Estimated by a model fitted to DFT

Q: What does ML-r²SCAN+rVV10 give for cubic YPd₃ (111) deposited on cubic SrPd₂ (111)?
A: The work of separation W_sep is 2.68 J/m².

Q: What does ML-r²SCAN+rVV10 give for cubic C (100) deposited on tetragonal Tb₂O₂Te (103)?
A: The work of separation W_sep is 1.83 J/m².

Q: What does ML-r²SCAN+rVV10 give for Pb (001) on a TiO₂ (101) (anatase structure) substrate (remark: this method failed a lab check: a work of adhesion's change between two substrates)?
A: The work of separation W_sep is 0.44 J/m².

Task: estimate the ML-r²SCAN+rVV10 result for Ca (001) on a Nb₂C (0001) (anti-CdI2 structure) substrate (remark: this method has passed no lab check, and failed one on pairs that react).
Answer: work of separation W_sep 2.23 J/m²

Q: What does ML-r²SCAN+rVV10 give for rhombohedral PtCoO₂ (0001) deposited on orthorhombic ScSi (010)?
A: The work of separation W_sep is 5.12 J/m².

Q: What does ML-r²SCAN+rVV10 give for cubic ZrRu (100) deposited on cubic Au (111)?
A: The work of separation W_sep is 3.71 J/m².

Task: estimate the ML-r²SCAN+rVV10 result for Fm-3m Pt(111) on Pm-3m Ni3Si(100).
Answer: work of separation W_sep 4.92 J/m²

Q: What does ML-r²SCAN+rVV10 give for I4/mmm TiAl3(101) on P21/c TaON(100) (remark: this method failed a lab check: work of separation)?
A: The work of separation W_sep is 2.52 J/m².

Q: What does ML-r²SCAN+rVV10 give for cubic LuMg (110) deposited on hexagonal MoS₂ (0001) (remark: this method failed a lab check: work of separation)?
A: The work of separation W_sep is 1.46 J/m².

Task: estimate the ML-r²SCAN+rVV10 result for cubic TiTc (100) deposited on orthorhombic NiSb₂ (101).
Answer: work of separation W_sep 3.18 J/m²

Task: estimate the ML-r²SCAN+rVV10 result for cubic TmIn₃ (110) deposited on tetragonal CuAlSe₂ (110) (remark: this method failed a lab check: work of separation).
Answer: work of separation W_sep 1.16 J/m²

Q: What does ML-r²SCAN+rVV10 give for cubic HgPo (110) deposited on hexagonal Nb₃Se₄ (10-10)?
A: The work of separation W_sep is 1.09 J/m².

Task: estimate the ML-r²SCAN+rVV10 result for hexagonal Zr (0001) deposited on tetragonal NbTe₄ (110).
Answer: work of separation W_sep 2.46 J/m²

Q: What does ML-r²SCAN+rVV10 give for Cu₃Au (111) on a KTaO₃ (110) (cubic perovskite structure) substrate (remark: this method failed a lab check: a work of adhesion's change between two substrates)?
A: The work of separation W_sep is 0.87 J/m².

Q: What does ML-r²SCAN+rVV10 give for GaSe (0001) [P-6m2] deposited on orthorhombic Ca₃VN₃ (001)?
A: The work of separation W_sep is 0.63 J/m².

Task: estimate the ML-r²SCAN+rVV10 result for cubic Rh (110) deposited on cubic K (110).
Answer: work of separation W_sep 1.4 J/m²

Q: What does ML-r²SCAN+rVV10 give for P63/mmc ZrNi3(0001) on P42/mnm MgH2(101) (remark: this method failed a lab check: work of separation)?
A: The work of separation W_sep is 2.25 J/m².

Q: What does ML-r²SCAN+rVV10 give for cubic LiZn (111) deposited on cubic SrCl₂ (111) (remark: this method failed a lab check: work of separation)?
A: The work of separation W_sep is 0.3 J/m².

Q: What does ML-r²SCAN+rVV10 give for rhombohedral FeBO₃ (10-11) deposited on orthorhombic SnS (100)?
A: The work of separation W_sep is 0.53 J/m².

Task: estimate the ML-r²SCAN+rVV10 result for orthorhombic ZrSi₂ (021) deposited on monoclinic HfSe₃ (001) (remark: this method failed a lab check: work of separation).
Answer: work of separation W_sep 0.78 J/m²

Task: estimate the ML-r²SCAN+rVV10 result for Mg (0001) on a BeO (10−10) (wurtzite structure) substrate (remark: this method failed a lab check: a work of adhesion's change between two substrates).
Answer: work of separation W_sep 0.39 J/m²

Task: estimate the ML-r²SCAN+rVV10 result for cubic PbF₂ (110) deposited on tetragonal AgGaS₂ (101).
Answer: work of separation W_sep 0.67 J/m²

Q: What does ML-r²SCAN+rVV10 give for tetragonal CuAl₂ (110) deposited on tetragonal Cu₂CdGeSe₄ (001) (remark: this method failed a lab check: work of separation)?
A: The work of separation W_sep is 0.98 J/m².

Task: estimate the ML-r²SCAN+rVV10 result for Au (111) on a Sr-terminated SrMoO₃ (001) (cubic perovskite structure) substrate (remark: this method has passed no lab check, and failed one on pairs that react).
Answer: work of separation W_sep 1.45 J/m²